Estimated by a model fitted to DFT

[ML-estimated hybrid DFT (HSE06)] anatase titania, complex of a Be atom occupying a Ti lattice site and a Nb atom occupying a Ti lattice site: binding energy (positive if they attract) (between neutral defects) = 2.65 eV
[ML-predicted hybrid DFT (HSE06)] c-boron nitride, complex of a Be atom occupying a B lattice site and an O interstitial defect: binding energy (positive if they attract) (between neutral defects) = 0.86 eV
[ML-estimated hybrid DFT (HSE06)] monoclinic hafnium dioxide in P21/c, complex of an Al atom occupying a Hf lattice site and a Fe atom occupying a Hf lattice site (remark: shallow levels aren't counted): transition level above valence band (0/-1) = 1.14 eV
[ML-hybrid DFT (HSE06)] zinc(II) oxide, complex of a H interstitial defect and a N interstitial defect: binding energy (positive if they attract) (H_i(+1) + N_i(0) → H_i–N_i(+1)) = 0.74 eV